Bi in Cu at 900 K by ML-DFT (r2SCAN) -> free energy of segregation to grain boundaries -1.00 eV
K5Ce2Mg2Fe5O16 (space group No. 4) by ML-r²SCAN+U (remark: without LO-TO splitting) -> highest zone-center phonon 750 cm⁻¹
Ti10Sn3As3 (space group No. 189), (10-10) surface plane by ML-DFT (r2SCAN) -> surface energy 1.49 J/m²
Ba5Mo2N7 (space group No. 2) by ML-r²SCAN+rVV10 -> shear modulus 29.4 GPa
Al alloyed with Be (T = 500 K) by ML-DFT (r2SCAN) -> free energy of segregation to grain boundaries -0.38 eV
NaLiY2Ti4O12 (space group No. 148) by ML-DFT (r2SCAN) -> hole mass 3.7 m_e
(As2H4)(H2S)6(As4S4)4 (space group No. 2), neutral arsenic monovacancy, in the arsenic-rich limit by ML-r²SCAN+rVV10 -> formation energy 0.89 eV
SNa3InGe3BiSb15 (space group No. 6) by ML-r²SCAN+rVV10 -> shear modulus 14.2 GPa
Mg(NO3)2 (space group Pa-3) by ML-hybrid DFT (HSE06) -> estimated band gap 5.90 eV
Au(111) bonded to scheelite-type CaMoO4(112) by ML-r²SCAN+rVV10 with HSE06 band edges -> electron barrier 1.39 eV
cubic Si(111) with a cubic Rb2S(111) overlayer by ML-r²SCAN+rVV10 with HSE06 band edges -> valence offset (film less substrate) -0.52 eV
MgCu2Ga (space group No. 225) by ML-DFT (r2SCAN) -> formation energy -0.12 eV per atom
HgGe2O5 (space group C2/c) by ML-hybrid DFT (HSE06) -> electronic permittivity 4.04
LaAu3Se3 (space group No. 148) by ML-hybrid DFT (HSE06) -> estimated band gap 1.34 eV
YCuF5 (space group No. 15) by ML-DFT (r2SCAN) -> hole mass 15.3 m_e
NH4Cd2F5 (space group P21/m) by ML-r²SCAN+rVV10 -> hole mass 3.9 m_e
NaScS2 (space group P-3m1) by ML-r²SCAN+rVV10 (remark: without LO-TO splitting) -> highest zone-center phonon 345 cm⁻¹
InP (space group P63mc), Mg on In's site by ML-hybrid DFT (HSE06) (remark: further charges may be stable) -> transition level above valence band (0/-1) 0.05 eV
Ba5B4O10Cl2 (space group C2/c), (100) surface, from the bulk band edges by ML-hybrid DFT (HSE06) -> ionization energy 5.63 eV
AlAsSb (Sb fraction 0.25)/ZnSTe (Te fraction 0.5625) heterojunction on Si(001) by ML-HSE06 with spin–orbit coupling (remark: this method failed a lab check) -> electron barrier from the first layer into the second 0.36 eV
GaAsP (P fraction 0.25)/InGaP (In fraction 0.5) heterojunction on GaAs(001) by ML-HSE06 with spin–orbit coupling (remark: this method failed a lab check) -> hole barrier from the first layer into the second 0.39 eV
Pr2Ti6Cu6Ir5Pt5 (space group No. 156) by ML-DFT (r2SCAN) -> formation energy -0.73 eV per atom
K16La2Rh4N3 (space group No. 18) by ML-r²SCAN+rVV10 -> formation energy -0.11 eV per atom
ThMg19Al12Ga3Rh6 (space group No. 83) by ML-DFT (r2SCAN) -> estimated band gap 0.00 eV
MnAs2Se4 (space group No. 12) by ML-DFT (r2SCAN) (remark: without LO-TO splitting) -> highest zone-center phonon 254 cm⁻¹
V3B2 contact on CdSe(10-10) by ML-r²SCAN with HSE06 band edges (remark: this method failed a lab check) -> electron barrier -0.24 eV
LaBi2O4Cl (space group No. 14) by ML-DD-r²SCANH with spin-orbit coupling -> estimated band gap 3.54 eV
Pb2P2Se6 (space group No. 148), neutral selenium monovacancy, in the selenium-rich limit by ML-hybrid DFT (HSE06) -> formation energy 1.06 eV
Ag2Au4Sb (space group No. 19) by ML-DFT (r2SCAN) -> formation energy 0.01 eV per atom
Lu2ZrN3 (space group No. 164) by ML-DFT (r2SCAN) -> formation energy -2.04 eV per atom
Au(001) bonded to TiSi2(010) (C54 type) by ML-r²SCAN+rVV10 (remark: this method failed a lab check) -> work of separation 2.77 J/m²
Rh(100)/1L-InSe junction by ML-r²SCAN+rVV10 -> unrelaxed work of separation 1.89 J/m²